Surrogate-model predictions

hexagonal NiAs(10-10) grown on tetragonal V8N(110) / surrogate r²SCAN+rVV10 / interface separation energy 4.03 J m-2
β-DyH2(111) grown on rhombohedral KLaO2(0001) / surrogate r²SCAN+rVV10 (remark: this method failed a lab check: work of separation) / interface separation energy 0.15 J m-2
MgCu2-type ScNi2(111) grown on trigonal HfS2(0001) / surrogate r²SCAN+rVV10 (remark: this method failed a lab check: work of separation) / interface separation energy 1.62 J m-2
orthorhombic Cu2SnTe3(010) grown on orthorhombic Nb2C(011) / surrogate r²SCAN+rVV10 / interface separation energy 1.88 J m-2
hexagonal Dy(0001) grown on cubic Mg2Ge(110) / surrogate r²SCAN+rVV10 (remark: this method failed a lab check: work of separation) / interface separation energy 1.83 J m-2
hexagonal LaCu2(10-11) grown on 4H-CdBr2(0001) [4H polytype] / surrogate r²SCAN+rVV10 (remark: this method failed a lab check: work of separation) / interface separation energy 0.5 J m-2
Cd(0001) bonded to polar orthorhombic hafnia-type ZrO2(110) / surrogate r²SCAN+rVV10 (remark: this method failed a lab check: a work of adhesion's change between two substrates) / work of interfacial separation per unit area 0.71 J m-2
R-3m MoB2(01-12) on P-6m2 WC(10-11) / surrogate r²SCAN+rVV10 / interface separation energy 3.81 J m-2
CsCl-type YAg(100) grown on β-Ta2N(11-2-1) / surrogate r²SCAN+rVV10 / interface separation energy 3.08 J m-2
Pm-3m Ni3Si(110) on Fm-3m K2Te(110) / surrogate r²SCAN+rVV10 (remark: this method failed a lab check: work of separation) / interface separation energy 1.17 J m-2
Pbcn V2C(010) on I-42d CuInS2(101) / surrogate r²SCAN+rVV10 (remark: this method failed a lab check: work of separation) / interface separation energy 2.66 J m-2
cubic LaSb(100) grown on tetragonal Ti4O5(001) / surrogate r²SCAN+rVV10 / interface separation energy 1.45 J m-2
Fm-3m RaF2(111) on I-42m Cu2HgGeS4(110) / surrogate r²SCAN+rVV10 / interface separation energy 1.09 J m-2
cubic LuRh2(110) grown on hexagonal SrPd5(10-10) / surrogate r²SCAN+rVV10 / interface separation energy 3.77 J m-2
rutile-type CoF2(100) grown on cubic SrTe(100) / surrogate r²SCAN+rVV10 / interface separation energy 0.9 J m-2
Pm-3m HoRh(110) on P63/mmc Ru(0001) / surrogate r²SCAN+rVV10 / interface separation energy 3.8 J m-2
orthorhombic P(010) grown on cubic MgAl2O4(110) / surrogate r²SCAN+rVV10 / interface separation energy 0.38 J m-2
R-3c Ni3C(10-14) on Fm-3m Li3Sb(110) / surrogate r²SCAN+rVV10 (remark: this method failed a lab check: work of separation) / interface separation energy 2.29 J m-2
body-centered cubic W(110) grown on CsCl-type ErMg(100) / surrogate r²SCAN+rVV10 / interface separation energy 3.26 J m-2
Fm-3m TaN(100) on I41/amd Mo2N(101) / surrogate r²SCAN+rVV10 / interface separation energy 3.92 J m-2
half-Heusler TaRuSb(110) grown on cubic MnS(100) / surrogate r²SCAN+rVV10 / interface separation energy 1.65 J m-2
Cd(0001) bonded to B-terminated MoB2(0001) / surrogate r²SCAN+rVV10 (remark: this method has passed no lab check, and failed one on pairs that react) / work of interfacial separation per unit area 1.44 J m-2
Pm-3n Mo3Si(110) on Pm-3m PrCd(110) / surrogate r²SCAN+rVV10 / interface separation energy 3.13 J m-2
cubic YB12(111) grown on hexagonal FeSn(10-10) / surrogate r²SCAN+rVV10 / interface separation energy 3.43 J m-2